# Predictions of a model fitted to DFT

Formula	Theory	Valence offset (film less substrate) [eV]
ZnTe (110) grown on BeO (11-20)	ML-r2SCAN+rVV10 with HSE06 band edges	3.22
PbI2 (0001) [4H polytype] grown on SrAl4O7 (100)	ML-r2SCAN+rVV10 with HSE06 band edges	-0.01